Surrogate-model predictions

1. polar orthorhombic HfO2, nearest-neighbor pair of a Na_i interstitial and Zr at a Hf site: ML-predicted HSE06 (remark: shallow levels aren't counted) +1/0 thermodynamic level (from VBM) 5.31 eV